Compound & Symmetry & Method & Elastic constant (C33) [GPa] \\
\hline
C3 Ga1 Hf2 Ti2 & P6$_3$/mmc & ML-r²SCAN & 337 \\